ML estimates (not simulated directly).

Calculations on neutral V(Bi) in Au₇Bi₂Ga (P4̄m2) (Bi-rich) with ML-r²SCAN yield a ΔEf of 0.65 eV.
Calculations on a BeZr gate on ZrO₂ with ML-r²SCAN (remark: a learned potential made the glass; this method failed a lab check) yield an effective metal work function of 3.70 eV.